Please note that all values here are machine-learned estimates of the indicated method's results, not actual calculations or measurements. Some random noise has been added.

We consider P on As's site next to interstitial Mo in cubic BAs (F-43m), for which the surrogate DFT-HSE06 binding energy (neutral pair from neutral constituents, positive if bound) is about 0.73 eV.
The surrogate DFT-HSE06 number for the binding energy (positive if they attract) (between neutral defects) of Bi on Si's site next to interstitial vanadium in beta-Si3N4 (P63/m) is 1.3 eV.
For P on Al's site next to interstitial Sc in rhombohedral LaAlO3 (R-3c), the surrogate DFT-HSE06 binding energy (positive if bound) for neutral defects is about 1.6 eV.
The surrogate DFT-HSE06 prediction for the association energy (positive means attraction) for neutral pair from neutral constituents of a defect pair of an interstitial Zn atom and a W dopant on a B site in c-BN is 0.6 eV.
The binding energy of the complex (> 0 is attractive) for neutral pair from neutral constituents that surrogate DFT-HSE06 assigns to Vac_O-Fe_Ga in Ga1 In1 O4 Zn1 (P2/m, #10, ordered alloy) is 0.3 eV.
The surrogate DFT-HSE06 value of the neutral binding energy (referenced to the two isolated neutral defects, positive if pairing is favoured) for a pair of adjacent defects in 1L-MoTe2 comprising an extra boron atom on the monolayer and substitutional arsenic on the Te site is about 1.2 eV.
For a vacancy–Br defect pair (V<sub>Hf</sub>–Br<sub>O</sub>) in m-hafnium oxide, the binding energy (> 0 is attractive) for neutral pair from neutral constituents at the surrogate DFT-HSE06 level of theory is about 7.27 eV.
The surrogate DFT-HSE06 result for the binding energy (> 0 is attractive) for neutral defects of the vacancy–Pd complex (Va_{O}–Pd_{Sn}) in α-SnO (P4/nmm) is about 1.76 eV.
If you need the binding energy of the complex for neutral pair from neutral constituents (positive = bound) for C on Ga's site next to interstitial S in β-Ga2O3 (C2/m), surrogate DFT-HSE06 gives about 2.78 eV.
